ML-r²SCAN gives Fe$_3$Ga$_8$AlY$_4$ (Amm2, No. 38) a heat of formation of -0.5 eV per atom.

ML-r²SCAN gives the (130) surface of K2NiSb2 (Cmcm) a specific surface energy of 0.3 J m⁻².

ML-r2SCAN with HSE06's shift gives melt-quenched amorphous (Si$_{0.84}$Zr$_{0.16}$)O$_2$ (remark: a learned potential made the glass; this method failed a lab check) a predicted Tauc gap energy E$_T$ of 6.1 eV.

ML-r²SCAN gives CuTe on BP(110) an interfacial energy σ of 1.5 J m⁻².

ML-r²SCAN gives Zr$_2$Sn$_5$Cu (Pbam, No. 55) a predicted band gap E$_g$ of 0.0 eV.

ML-r2SCAN+rVV10 gives LuBiSe$_3$ in bilayer form (remark: this method failed a lab check) a W$_{sep}$ of 0.28 J m⁻².

ML-HSE06 with spin–orbit coupling gives the ZnS$_{1-x}$Te$_x$ (x = 0.5625)–Al$_{0.25}$Ga$_{0.75}$As$_{0.75}$Sb$_{0.25}$ heterointerface, coherently strained to (001)-oriented Zn$_{0.25}$Mg$_{0.75}$S (remark: this method failed a lab check) a CBO (Al$_{0.25}$Ga$_{0.75}$As$_{0.75}$Sb$_{0.25}$ relative to ZnS$_{0.4375}$Te$_{0.5625}$) of -0.2 eV.

ML-r²SCAN predicts that magnesium tin nitride (I$\bar{4}$2d, No. 122) (temperature: 300) has a direction-averaged phonon thermal conductivity of the isotopically pure crystal at room temperature from the Boltzmann transport equation with r2SCAN of 58 W/mK.

ML-r²SCAN gives BScWO6 (Pna21) a bulk modulus of 182 GPa.

ML-r²SCAN gives a BaV electrode on ZrO$_2$ (remark: a learned potential made the glass; this method failed a lab check) a metal gate effective work function of 3.5 eV.

ML-HSE06 predicts that Hg on Sr's site in SrHg2S2Cl2 (P222) (remark: further charges may be stable) has a (1+/0) level relative to the valence band maximum of 0.4 eV.

ML-r²SCAN gives the W host with Sn solute at T = 600 K a grain boundary segregation free energy of -1.5 eV.

ML-r2SCANh gives Ac4Be3O9 (P-1) a clamped-ion dielectric permittivity ε(∞) of 3.7.

ML-r²SCAN gives the (311) surface of Pd$_6$HfSc (Fm$\bar{3}$m, No. 225) a specific surface energy of 2.0 J m⁻².

ML-r²SCAN predicts that the (100) surface of NiGa2O4 (Fd-3m) has a specific surface energy of 1.4 J m⁻².

ML-RPBE predicts that the (01$\bar{2}$) surface of CaSr$_3$B$_8$O$_{16}$ (P$\bar{1}$, No. 2) has a hydrogen adsorption energy calculated with the RPBE functional of 1.7 eV.

ML-HSE06+D3 gives GaLiRb$_2$As$_2$ (Pmma, No. 51) a predicted band gap E$_g$ of 1.2 eV.

ML-r2SCAN+rVV10 gives AsBr₆Cs₂Tl (R3, No. 146) an electron effective mass of 0.4 mₑ.

ML-HSE06 on a learned potential's paths predicts that Li migration by the vacancy mechanism in Li2HgS2 (I4/mmm) (charge: 1, path: the easiest) has a migration energy of 0.5 eV.

ML-r²SCAN gives SnPaNaO$_5$ (C2/c, No. 15) an electron effective mass of 12 mₑ.

ML-r2SCAN+rVV10 predicts that the (201) surface of sulfur dioxide (P4$_2$/mbc, No. 135) (from the bulk band edges) has a VBM depth below vacuum of 8.0 eV.

ML-r²SCAN gives AgCuNa$_4$As$_2$ (C2/m, No. 12) a hole mass of 0.7 mₑ.

ML-HSEsol gives SnBe$_7$Cu$_{16}$LiSi$_7$Te$_{32}$ (P$\bar{4}$2m, No. 111) a predicted band gap E$_g$ of 0.0 eV.

ML-r2SCAN+rVV10 on a learned potential's paths predicts that sulfur diffusion via vacancies in Tl$_3$K$_4$Te$_4$As$_3$S$_9$ (Pnma, No. 62) (ion charge: -2, path: the easiest) has a migration energy of 0.7 eV.